Surrogate-model predictions

orthorhombic AlGaN2(010) [wurtzite (10-10)] covered by hexagonal Re(10-11) by estimated r2SCAN+rVV10 (remark: this method failed a lab check: work of separation) -> separation work 3.5 J/m^2
interface between K(110) and C(001) (diamond structure) by estimated r2SCAN+rVV10 (remark: this method failed its lab check) -> ideal work of separation (W_sep) 1 J/m^2
P-3m1 Ta2C(01-11) on F-43m AlP(100) by estimated r2SCAN+rVV10 (remark: this method failed a lab check: work of separation) -> separation work 2.6 J/m^2
B2 HoHg(100) covered by hexagonal close-packed Os(10-11) by estimated r2SCAN+rVV10 -> separation work 4.1 J/m^2